Surrogate-model predictions

Calculations on Cu₃Au(111) on Nb₂C(0001) (anti-CdI2 structure) with ML-r²SCAN+rVV10 (remark: this method has passed no lab check, and failed one on pairs that react) yield an interface separation energy of 4.07 J/m2.

Calculations on the LaOF(100) [P4/nmm]/BaAu₂O₄(110) [I4₁/a] interface with ML-r²SCAN+rVV10 yield a work of separation per unit area of 0.84 J/m2.

With ML-r²SCAN+rVV10, we obtain for La(001) on Y-ended YB₂(112̄1) (aluminium diboride structure) (remark: this method has passed no lab check, and failed one on pairs that react) an interface separation energy of 1.72 J/m2.

Calculations on R-3m Bi4Se3(0001) on Im-3m Cr(100) with ML-r²SCAN+rVV10 yield a work of separation per unit area of 2.19 J/m2.

With ML-r²SCAN+rVV10, we obtain for the Ba₂CaWO₆(001) [I4/m]/PdSe₂(001) [Pbca] interface a work of separation per unit area of 0.66 J/m2.

Calculations on the TiAl₃(001) [I4/mmm]/Pt₂Si(112) [I4/mmm] interface with ML-r²SCAN+rVV10 yield a work of separation per unit area of 3.57 J/m2.

Calculations on Cmcm HfSi2(010) on I41/amd Mo2N(100) with ML-r²SCAN+rVV10 yield a work of separation per unit area of 3.58 J/m2.

Calculations on the Os(0001) [P6₃/mmc]/LaCd(110) [Pm3̄m] interface with ML-r²SCAN+rVV10 yield a work of separation per unit area of 3.36 J/m2.

With ML-r²SCAN+rVV10, we obtain for I4/mmm TiGa3(001) on I4/mmm Ba2ZrS4(001) (remark: this method failed a lab check: work of separation) a work of separation per unit area of 1.05 J/m2.

With ML-r²SCAN+rVV10, we obtain for Cmcm BaPdS2(010) on Immm K2PtS2(001) a work of separation per unit area of 0.83 J/m2.

Calculations on P41212 Ti5Si4(101) on F-43m CdTe(110) with ML-r²SCAN+rVV10 (remark: this method failed a lab check: work of separation) yield a work of separation per unit area of 1.53 J/m2.

Calculations on the FeNi₃(111) [Pm3̄m]/Ti₃O(0001) [P3̄1c] interface with ML-r²SCAN+rVV10 yield a work of separation per unit area of 5.33 J/m2.

Calculations on the KTaO₃(110) [Pm3̄m]/BaCu₂Se₂(100) [Pnma] interface with ML-r²SCAN+rVV10 yield a work of separation per unit area of 1.17 J/m2.

Calculations on P41212 TeO2(101) on I4/mmm Ca4Sb2O(001) with ML-r²SCAN+rVV10 yield a work of separation per unit area of 1.07 J/m2.

With ML-r²SCAN+rVV10, we obtain for Cmcm TaB(001) on Pmmn Cu3Al(001) a work of separation per unit area of 4.11 J/m2.

With ML-r²SCAN+rVV10, we obtain for Ni(111) on WSi-ended W5Si3(110) (W5Si3 structure) (remark: this method has passed no lab check, and failed one on pairs that react) an interface separation energy of 4.57 J/m2.

With ML-r²SCAN+rVV10, we obtain for the ZrRu(110) [Pm3̄m]/TmIn₃(100) [Pm3̄m] interface a work of separation per unit area of 2.93 J/m2.

With ML-r²SCAN+rVV10, we obtain for the TiIr₃(111) [Pm3̄m]/MgAu(111) [Pm3̄m] interface a work of separation per unit area of 2.83 J/m2.

Calculations on the Zr(101̄1) [P6₃/mmc]/Ag₃Sn(100) [Pmmn] interface with ML-r²SCAN+rVV10 yield a work of separation per unit area of 2.73 J/m2.

Calculations on Li(110) on BN(110) (zinc blende structure) with ML-r²SCAN+rVV10 (remark: this method failed its lab check) yield an interface separation energy of 1.46 J/m2.

With ML-r²SCAN+rVV10, we obtain for the SrZnO₂(101) [Pnma]/MgSiAs₂(110) [I4̄2d] interface a work of separation per unit area of 1.03 J/m2.

Calculations on Pm-3m FeCo(110) on Pnma GdScO3(001) with ML-r²SCAN+rVV10 (remark: this method failed a lab check: work of separation) yield a work of separation per unit area of 2.06 J/m2.

With ML-r²SCAN+rVV10, we obtain for the V₃B₂(100) [P4/mbm]/HoHg(100) [Pm3̄m] interface a work of separation per unit area of 3.64 J/m2.

With ML-r²SCAN+rVV10, we obtain for Pm-3m HfIr3(100) on P6/mmm YSi2(10-10) a work of separation per unit area of 6.74 J/m2.